A fitted model's guesses for materials that may not exist

Task: estimate the ML-r²SCAN with HSE06's shift result for a-Si–La–Hf–O (21.8 at.% Si, 7.6 at.% La, 5.2 at.% Hf and 65.4 at.% O) (remark: a learned potential made the glass; this method failed a lab check).
Answer: predicted optical band gap (Tauc) 6.36 eV

Q: What does ML-r²SCAN with HSE06's shift give for a-Sn–Si–Al–O (21.5 at.% Sn, 7.5 at.% Si, 5.1 at.% Al and 65.8 at.% O) (remark: a learned potential made the glass; this method failed a lab check)?
A: The predicted optical band gap (Tauc) is 2.97 eV.

Q: What does ML-r²SCAN with HSE06's shift give for amorphous S17Ge6Sb8Te69 (remark: a learned potential made the glass; this method failed a lab check)?
A: The predicted optical band gap (Tauc) is 0.61 eV.

Task: estimate the ML-r²SCAN with HSE06's shift result for amorphous Y46P34Si20 oxide (remark: a learned potential made the glass; this method failed a lab check).
Answer: predicted optical band gap (Tauc) 6.65 eV

Q: What does ML-r²SCAN with HSE06's shift give for a-Si–Y–Zr–O–N (14.7 at.% Si, 12.5 at.% Y, 9.6 at.% Zr, 55 at.% O and 8.2 at.% N) (remark: a learned potential made the glass; this method failed a lab check)?
A: The predicted optical band gap (Tauc) is 4.49 eV.

Task: estimate the ML-r²SCAN with HSE06's shift result for a-Zr–Hf–Si–O (20.7 at.% Zr, 9.7 at.% Hf, 3 at.% Si and 66.7 at.% O) (remark: a learned potential made the glass; this method failed a lab check).
Answer: predicted optical band gap (Tauc) 5.22 eV

Task: estimate the ML-r²SCAN with HSE06's shift result for a-Si–Zr–Ge–B–O (19.5 at.% Si, 6.1 at.% Zr, 6.1 at.% Ge, 2 at.% B and 66.3 at.% O) (remark: a learned potential made the glass; this method failed a lab check).
Answer: predicted optical band gap (Tauc) 6.01 eV

Task: estimate the ML-r²SCAN with HSE06's shift result for amorphous Au60Ta24Ga16 oxide (remark: a learned potential made the glass; this method failed a lab check).
Answer: predicted optical band gap (Tauc) 3.51 eV

Task: estimate the ML-r²SCAN with HSE06's shift result for amorphous Al33Ga10Si57 (remark: a learned potential made the glass; this method failed a lab check).
Answer: predicted optical band gap (Tauc) 1.55 eV

Task: estimate the ML-r²SCAN with HSE06's shift result for a-La–Bi–O (21.2 at.% La, 18.8 at.% Bi and 60 at.% O) (remark: a learned potential made the glass; this method failed a lab check).
Answer: predicted optical band gap (Tauc) 3.29 eV

Task: estimate the ML-r²SCAN with HSE06's shift result for amorphous Hf59Cr41 oxide (remark: a learned potential made the glass; this method failed a lab check).
Answer: predicted optical band gap (Tauc) 3.83 eV

Q: What does ML-r²SCAN with HSE06's shift give for a-AsSbTeSe (atomic ratio As:Sb:Te:Se = 26:27:40:7) (remark: a learned potential made the glass; this method failed a lab check)?
A: The predicted optical band gap (Tauc) is 0.66 eV.

Q: What does ML-r²SCAN with HSE06's shift give for a-La–Si–O (33.5 at.% La, 5.4 at.% Si and 61.1 at.% O) (remark: a learned potential made the glass; this method failed a lab check)?
A: The predicted optical band gap (Tauc) is 5.14 eV.

Q: What does ML-r²SCAN with HSE06's shift give for amorphous Ga53Zr33Nb14 oxide (remark: a learned potential made the glass; this method failed a lab check)?
A: The predicted optical band gap (Tauc) is 4.51 eV.

Task: estimate the ML-r²SCAN with HSE06's shift result for a-GeAsSbSe (atomic ratio Ge:As:Sb:Se = 32:14:30:24) (remark: a learned potential made the glass; this method failed a lab check).
Answer: predicted optical band gap (Tauc) 0.38 eV

Q: What does ML-r²SCAN with HSE06's shift give for a-La–Ti–Hf–O (19.8 at.% La, 11.7 at.% Ti, 5.1 at.% Hf and 63.4 at.% O) (remark: a learned potential made the glass; this method failed a lab check)?
A: The predicted optical band gap (Tauc) is 4.65 eV.

Task: estimate the ML-r²SCAN with HSE06's shift result for amorphous Ti64La36 oxide (remark: a learned potential made the glass; this method failed a lab check).
Answer: predicted optical band gap (Tauc) 4.35 eV

Task: estimate the ML-r²SCAN with HSE06's shift result for a-B–Ge–Si–P–O (12.2 at.% B, 9.7 at.% Ge, 9 at.% Si, 3.8 at.% P and 65.3 at.% O) (remark: a learned potential made the glass; this method failed a lab check).
Answer: predicted optical band gap (Tauc) 5.98 eV

Task: estimate the ML-r²SCAN with HSE06's shift result for a-Ge–Pb–O (27.8 at.% Ge, 8.3 at.% Pb and 63.9 at.% O) (remark: a learned potential made the glass; this method failed a lab check).
Answer: predicted optical band gap (Tauc) 4.18 eV

Q: What does ML-r²SCAN with HSE06's shift give for a-Ca–Si–O (24.5 at.% Ca, 17 at.% Si and 58.5 at.% O) (remark: a learned potential made the glass; this method failed a lab check)?
A: The predicted optical band gap (Tauc) is 5.97 eV.

Task: estimate the ML-r²SCAN with HSE06's shift result for a-Ta–B–La–O (18.3 at.% Ta, 11.4 at.% B, 2.9 at.% La and 67.3 at.% O) (remark: a learned potential made the glass; this method failed a lab check).
Answer: predicted optical band gap (Tauc) 4.87 eV

Task: estimate the ML-r²SCAN with HSE06's shift result for a-Si–Nb–O (28.4 at.% Si, 4.2 at.% Nb and 67.4 at.% O) (remark: a learned potential made the glass; this method failed a lab check).
Answer: predicted optical band gap (Tauc) 5.19 eV

Task: estimate the ML-r²SCAN with HSE06's shift result for a-Hf–Si–Zr–Ta–O (11.6 at.% Hf, 11.3 at.% Si, 8.9 at.% Zr, 1.3 at.% Ta and 66.9 at.% O) (remark: a learned potential made the glass; this method failed a lab check).
Answer: predicted optical band gap (Tauc) 5.43 eV

Q: What does ML-r²SCAN with HSE06's shift give for amorphous Si72Co16Al12 oxide (remark: a learned potential made the glass; this method failed a lab check)?
A: The predicted optical band gap (Tauc) is 4.91 eV.